Machine-learning estimates, not calculations

Compound  Theory  Remark  Work of separation [J/m2]
film of Fe₄N (110) on fcc Co (100)  ML-estimated r2SCAN+rVV10  -  4.68
Pa-3 PdSb2(111) on R-3m La2GeI2(0001)  ML-estimated r2SCAN+rVV10  this method failed a lab check: work of separation  0.59